{"compound": "tetragonal Zr-Ni-Pd-Pt compound Zr6Ni3Pd8Pt6", "space_group": "I-4m2, no. 119", "method": "ML-r²SCAN", "imaginary dielectric function ε2(633 nm)": 26.4}
{"compound": "Zn2Mo3Pt", "space_group": "Cmmm", "method": "ML-r²SCAN", "imaginary dielectric function ε2(633 nm)": 33.3}
{"compound": "orthorhombic Ho-Al-Co-Pt compound Ho2Al3Co2Pt", "space_group": "Pnma, no. 62", "method": "ML-r²SCAN", "imaginary dielectric function ε2(633 nm)": 19.7}
{"compound": "tetragonal tantalum molybdenum nitride Ta3Mo3N4", "space_group": "P4mm, no. 99", "method": "ML-r²SCAN", "imaginary dielectric function ε2(633 nm)": 19.6}
{"compound": "orthorhombic Mg-Re-Ru compound Mg2ReRu3", "space_group": "Cmmm, no. 65", "method": "ML-r²SCAN", "imaginary dielectric function ε2(633 nm)": 30.6}
{"compound": "tetragonal palladium tin antimonide Pd9Sn2Sb", "space_group": "P4/mmm, no. 123", "method": "ML-r²SCAN", "imaginary dielectric function ε2(633 nm)": 35.2}
{"compound": "trigonal Ga11Ag2SnGe2Ru4", "space_group": "P3m1, no. 156", "method": "ML-r²SCAN", "imaginary dielectric function ε2(633 nm)": 19.9}
{"compound": "hexagonal Nd6Mg3Sn3Pd12Pt4", "space_group": "P-6m2, no. 187", "method": "ML-r²SCAN", "imaginary dielectric function ε2(633 nm)": 16.3}
{"compound": "orthorhombic hafnium copper nitride Hf2CuN", "space_group": "Cmcm, no. 63", "method": "ML-r²SCAN", "imaginary dielectric function ε2(633 nm)": 20.5}
{"compound": "cubic La-Ca-Co-Ru compound La6Ca2CoRu", "space_group": "Fm-3m, no. 225", "method": "ML-r²SCAN", "imaginary dielectric function ε2(633 nm)": 15.5}
{"compound": "La2AuSi", "space_group": "P21/m", "method": "ML-r²SCAN", "imaginary dielectric function ε2(633 nm)": 16.9}
{"compound": "orthorhombic La-Ag-Ru compound LaAgRu", "space_group": "Imma, no. 74", "method": "ML-r²SCAN", "imaginary dielectric function ε2(633 nm)": 25.3}
{"compound": "hexagonal Ni-Tl compound NiTl", "space_group": "P6/mmm, no. 191", "method": "ML-r²SCAN", "imaginary dielectric function ε2(633 nm)": 16.8}
{"compound": "trigonal Ta19AlCoRuW2", "space_group": "P-31m, no. 162", "method": "ML-r²SCAN", "imaginary dielectric function ε2(633 nm)": 25.1}
{"compound": "tetragonal In2Ni4PPdRhN", "space_group": "P4/mmm, no. 123", "method": "ML-r²SCAN", "imaginary dielectric function ε2(633 nm)": 16.0}
{"compound": "Mg8Rh2Cu", "space_group": "C2/m", "method": "ML-r²SCAN", "imaginary dielectric function ε2(633 nm)": 16.8}
{"compound": "orthorhombic Sr-Ru-Sn compound SrRuSn", "space_group": "Pnma, no. 62", "method": "ML-r²SCAN", "imaginary dielectric function ε2(633 nm)": 15.4}
{"compound": "orthorhombic Sc-In-Ni-Sn compound Sc3In10Ni8Sn4", "space_group": "Amm2, no. 38", "method": "ML-r²SCAN", "imaginary dielectric function ε2(633 nm)": 23.0}
{"compound": "Zr2RhGe", "space_group": "P21/m", "method": "ML-r²SCAN", "imaginary dielectric function ε2(633 nm)": 19.6}
{"compound": "ZrV8Fe3", "space_group": "P3m1", "method": "ML-r²SCAN", "imaginary dielectric function ε2(633 nm)": 33.7}
{"compound": "tetragonal V-Fe-Al compound VFeAl", "space_group": "I4mm, no. 107", "method": "ML-r²SCAN", "imaginary dielectric function ε2(633 nm)": 22.3}
{"compound": "trigonal Ba2Zr2ZnPt2Au", "space_group": "P-3m1, no. 164", "method": "ML-r²SCAN", "imaginary dielectric function ε2(633 nm)": 13.6}
{"compound": "monoclinic Nb2NiTe4S2", "space_group": "C2/m, no. 12", "method": "ML-r2SCAN+rVV10", "imaginary dielectric function ε2(633 nm)": 11.6}
{"compound": "orthorhombic zirconium copper nitride Zr2CuN", "space_group": "Cmcm, no. 63", "method": "ML-r²SCAN", "imaginary dielectric function ε2(633 nm)": 20.5}
{"compound": "orthorhombic Pd-Pt-Ga compound Pd5PtGa2", "space_group": "Pbam, no. 55", "method": "ML-r²SCAN", "imaginary dielectric function ε2(633 nm)": 36.9}
{"compound": "tetragonal Sc8Zn2Si3Pd7", "space_group": "P-4, no. 81", "method": "ML-r²SCAN", "imaginary dielectric function ε2(633 nm)": 17.8}
{"compound": "W2MoNiB3", "space_group": "Cmcm", "method": "ML-r²SCAN", "imaginary dielectric function ε2(633 nm)": 26.4}
{"compound": "orthorhombic Cs-Pt-Tl compound CsPtTl4", "space_group": "Pmma, no. 51", "method": "ML-r²SCAN", "imaginary dielectric function ε2(633 nm)": 18.5}
{"compound": "hexagonal Y-Pd-Cu compound YPdCu", "space_group": "P-6m2, no. 187", "method": "ML-r²SCAN", "imaginary dielectric function ε2(633 nm)": 14.2}
{"compound": "tetragonal NbSiBi", "space_group": "P4/nmm, no. 129", "method": "ML-r²SCAN", "imaginary dielectric function ε2(633 nm)": 20.3}
{"compound": "trigonal mercury platinum telluride HgPt2Te3", "space_group": "P-3m1, no. 164", "method": "ML-r2SCAN+rVV10", "imaginary dielectric function ε2(633 nm)": 25.6}
{"compound": "tetragonal TaTiVZn4Cu6", "space_group": "P4/nmm, no. 129", "method": "ML-r²SCAN", "imaginary dielectric function ε2(633 nm)": 17.8}